{"formula": "TaPt3/Si(100), with B segregated at the interface", "xc": "ML-DFT-r2SCAN", "interface energy [J/m²]": 0.48}
{"formula": "Zr3Cu4Si2/diamond(100)", "xc": "ML-DFT-r2SCAN", "interface energy [J/m²]": 3.35}
{"formula": "YGa2/Si(110)", "xc": "ML-DFT-r2SCAN", "interface energy [J/m²]": 0.70}
{"formula": "Ti2Pd/InAlP2(110)", "xc": "ML-DFT-r2SCAN", "interface energy [J/m²]": -0.02}
{"formula": "RhTe/AlN(0001)", "xc": "ML-DFT-r2SCAN", "interface energy [J/m²]": 2.00}
{"formula": "ScNi2Ga/AlGaAs2(110)", "xc": "ML-DFT-r2SCAN", "interface energy [J/m²]": 0.24}
{"formula": "LaCu2/c-BN(001)", "xc": "ML-DFT-r2SCAN", "interface energy [J/m²]": 3.18}
{"formula": "LaRu2/In2AsP(001)", "xc": "ML-DFT-r2SCAN", "interface energy [J/m²]": -1.63}
{"formula": "TaMoN/Si(111)", "xc": "ML-DFT-r2SCAN", "interface energy [J/m²]": 0.43}
{"formula": "PtGe2/Si(111)", "xc": "ML-DFT-r2SCAN", "interface energy [J/m²]": 0.36}
{"formula": "LaTe/AlGaN2(000-1)", "xc": "ML-DFT-r2SCAN", "interface energy [J/m²]": 1.29}
{"formula": "HfRu/Ga2AsSb(001)", "xc": "ML-DFT-r2SCAN", "interface energy [J/m²]": 0.97}
{"formula": "ZrGe2/AlGaAs2(110)", "xc": "ML-DFT-r2SCAN", "interface energy [J/m²]": 0.65}
{"formula": "YRh/AlSb(110)", "xc": "ML-DFT-r2SCAN", "interface energy [J/m²]": -0.16}
{"formula": "PtSn/Si(100), with Pd segregated at the interface", "xc": "ML-DFT-r2SCAN", "interface energy [J/m²]": 0.36}
{"formula": "TiNi3 on SiGe(001)", "xc": "ML-DFT-r2SCAN", "interface energy [J/m²]": 0.73}